# ML estimates for materials that may not exist

At the ML-r2SCAN+rVV10 level, a neutral vacant Li site in ordered LiIn$_{0.5}$Ga$_{0.5}$Te$_{2}$ (space group I-4) (Li-rich) shows a ΔE$_{f}$ of 2.5 eV. According to ML-r2SCAN+rVV10, a neutral vacant O site in La$_{5}$Te$_{5}$O$_{2}$ (space group C2/m) (O-rich) has a ΔE$_{f}$ of 6.2 eV.